Q: What does ML-r2SCAN with HSE06's shift give for amorphous As67Hf16Al11P6 oxide (remark: a learned potential made the glass; this method failed a lab check)?
A: The predicted Tauc gap energy ET is 4.93 eV.

Task: estimate the ML-r2SCAN with HSE06's shift result for non-crystalline B19.1Ca11.7Ba10.3Na5.6O53.4 (remark: a learned potential made the glass; this method failed a lab check).
Answer: predicted Tauc gap energy ET 5.49 eV

Task: estimate the ML-r2SCAN with HSE06's shift result for amorphous Si68Ba15Y10Ti7 oxide (remark: a learned potential made the glass; this method failed a lab check).
Answer: predicted Tauc gap energy ET 4.81 eV

Q: What does ML-r2SCAN with HSE06's shift give for amorphous Hf90Y10 oxynitride with 42% N (remark: a learned potential made the glass; this method failed a lab check)?
A: The predicted Tauc gap energy ET is 3.36 eV.

Q: What does ML-r2SCAN with HSE06's shift give for non-crystalline MgInSe (atomic ratio Mg:In:Se = 29:10:61) (remark: a learned potential made the glass; this method failed a lab check)?
A: The predicted Tauc gap energy ET is 2.18 eV.

Task: estimate the ML-r2SCAN with HSE06's shift result for non-crystalline TiMgGeTe (atomic ratio Ti:Mg:Ge:Te = 31:16:20:33) (remark: a learned potential made the glass; this method failed a lab check).
Answer: predicted Tauc gap energy ET 1.70 eV

Task: estimate the ML-r2SCAN with HSE06's shift result for non-crystalline Ti19.6Pb12.9Nb4.4O63.1 (remark: a learned potential made the glass; this method failed a lab check).
Answer: predicted Tauc gap energy ET 3.65 eV

Q: What does ML-r2SCAN with HSE06's shift give for amorphous Mg58Fe28Zr14 oxynitride with 10% N (remark: a learned potential made the glass; this method failed a lab check)?
A: The predicted Tauc gap energy ET is 3.93 eV.

Task: estimate the ML-r2SCAN with HSE06's shift result for non-crystalline Si24.3Sc5.2Pb2.8Nb2.4O65.3 (remark: a learned potential made the glass; this method failed a lab check).
Answer: predicted Tauc gap energy ET 4.95 eV

Task: estimate the ML-r2SCAN with HSE06's shift result for amorphous Zr0.71Y0.23La0.06Ox (remark: a learned potential made the glass; this method failed a lab check).
Answer: predicted Tauc gap energy ET 5.18 eV

Task: estimate the ML-r2SCAN with HSE06's shift result for non-crystalline Si19.3Mg19.3Na2.5O59 (remark: a learned potential made the glass; this method failed a lab check).
Answer: predicted Tauc gap energy ET 5.74 eV

Q: What does ML-r2SCAN with HSE06's shift give for amorphous Si72Zr21Al7 oxynitride with 13% N (remark: a learned potential made the glass; this method failed a lab check)?
A: The predicted Tauc gap energy ET is 4.81 eV.

Task: estimate the ML-r2SCAN with HSE06's shift result for amorphous Ge52S27Te21 (remark: a learned potential made the glass; this method failed a lab check).
Answer: predicted Tauc gap energy ET 0.52 eV

Task: estimate the ML-r2SCAN with HSE06's shift result for non-crystalline K–Ta–O–N (48.4 at.% K, 8.5 at.% Ta, 37.8 at.% O and 5.2 at.% N) (remark: a learned potential made the glass; this method failed a lab check).
Answer: predicted Tauc gap energy ET 3.18 eV

Task: estimate the ML-r2SCAN with HSE06's shift result for non-crystalline W16.7Si11.1O72.2 (remark: a learned potential made the glass; this method failed a lab check).
Answer: predicted Tauc gap energy ET 4.21 eV

Q: What does ML-r2SCAN with HSE06's shift give for non-crystalline Si25.2Zr4.4B4.4O65.9 (remark: a learned potential made the glass; this method failed a lab check)?
A: The predicted Tauc gap energy ET is 6.19 eV.

Task: estimate the ML-r2SCAN with HSE06's shift result for non-crystalline Si–Nb–O–N (32.1 at.% Si, 2.8 at.% Nb, 52.7 at.% O and 12.4 at.% N) (remark: a learned potential made the glass; this method failed a lab check).
Answer: predicted Tauc gap energy ET 4.11 eV

Task: estimate the ML-r2SCAN with HSE06's shift result for non-crystalline La–Zr–O–N (23.8 at.% La, 19.5 at.% Zr, 20.4 at.% O and 36.3 at.% N) (remark: a learned potential made the glass; this method failed a lab check).
Answer: predicted Tauc gap energy ET 2.74 eV

Q: What does ML-r2SCAN with HSE06's shift give for non-crystalline Ga11.4Zr11La8.8Si5.5O63.3 (remark: a learned potential made the glass; this method failed a lab check)?
A: The predicted Tauc gap energy ET is 5.36 eV.

Task: estimate the ML-r2SCAN with HSE06's shift result for non-crystalline GaAsSbTe (atomic ratio Ga:As:Sb:Te = 8:41:16:35) (remark: a learned potential made the glass; this method failed a lab check).
Answer: predicted Tauc gap energy ET 0.61 eV

Task: estimate the ML-r2SCAN with HSE06's shift result for non-crystalline P17.8Al9.3Zn7.2O65.7 (remark: a learned potential made the glass; this method failed a lab check).
Answer: predicted Tauc gap energy ET 5.89 eV

Task: estimate the ML-r2SCAN with HSE06's shift result for non-crystalline TaGeTe (atomic ratio Ta:Ge:Te = 5:34:61) (remark: a learned potential made the glass; this method failed a lab check).
Answer: predicted Tauc gap energy ET 0.50 eV

Task: estimate the ML-r2SCAN with HSE06's shift result for amorphous Sb50Ge34Te16 (remark: a learned potential made the glass; this method failed a lab check).
Answer: predicted Tauc gap energy ET 0.27 eV

Q: What does ML-r2SCAN with HSE06's shift give for non-crystalline Si25.6Zr4.1Al2.7B1.7O65.9 (remark: a learned potential made the glass; this method failed a lab check)?
A: The predicted Tauc gap energy ET is 6.06 eV.

Task: estimate the ML-r2SCAN with HSE06's shift result for non-crystalline Ti13.3Hf12.9La4.1Si3.7O66 (remark: a learned potential made the glass; this method failed a lab check).
Answer: predicted Tauc gap energy ET 4.36 eV

Q: What does ML-r2SCAN with HSE06's shift give for non-crystalline Si14.7Mg9B7.9Ge6O62.3 (remark: a learned potential made the glass; this method failed a lab check)?
A: The predicted Tauc gap energy ET is 5.53 eV.

Q: What does ML-r2SCAN with HSE06's shift give for non-crystalline Si24.7K8.7P3Na1.5O62 (remark: a learned potential made the glass; this method failed a lab check)?
A: The predicted Tauc gap energy ET is 6.50 eV.

Task: estimate the ML-r2SCAN with HSE06's shift result for amorphous La61Hf22Zr17 oxide (remark: a learned potential made the glass; this method failed a lab check).
Answer: predicted Tauc gap energy ET 5.23 eV

Q: What does ML-r2SCAN with HSE06's shift give for non-crystalline Hf–Al–O–N (22.2 at.% Hf, 18.2 at.% Al, 35.1 at.% O and 24.4 at.% N) (remark: a learned potential made the glass; this method failed a lab check)?
A: The predicted Tauc gap energy ET is 3.75 eV.

Q: What does ML-r2SCAN with HSE06's shift give for non-crystalline In30.8Si7.7O61.5 (remark: a learned potential made the glass; this method failed a lab check)?
A: The predicted Tauc gap energy ET is 2.56 eV.

Task: estimate the ML-r2SCAN with HSE06's shift result for non-crystalline InSiTe (atomic ratio In:Si:Te = 18:19:63) (remark: a learned potential made the glass; this method failed a lab check).
Answer: predicted Tauc gap energy ET 1.07 eV

Q: What does ML-r2SCAN with HSE06's shift give for non-crystalline Zr29.4Y4.8O65.9 (remark: a learned potential made the glass; this method failed a lab check)?
A: The predicted Tauc gap energy ET is 5.11 eV.